ML-r2SCAN with hybrid band edges gives amorphous AlLuO3 on monolayer WSe2 (remark: a learned potential made the glass; this method failed a lab check) a barrier height for electrons going from WSe₂ to AlLuO₃ of 2.0 eV.